Within ML-r²SCAN, Zr4V4Ge3Si [Pmmn] is found to have a T_vis of a 10 nm film of 22 %.
ScIrPtIn [I-4m2] was studied in ML-r²SCAN, where its T_vis of a 10 nm film equals 26 %.